# Neural-network predictions for possibly hypothetical materials

According to an ML model of a dielectric-dependent hybrid + spin-orbit coupling, the LaGaO₃/LaAlₓY₁₋ₓO₃ (x = 0.5) heterojunction on a (001) NdGaO₃ substrate (remark: this method failed a lab check) has a VBO (LaGaO₃ − LaAl₀.₅Y₀.₅O₃) of -0.05 eV.
According to ML-r2SCAN, the Na₆SnGeAu₄(131) surface (No. 42) has an E_vac − EF of 2.95 eV.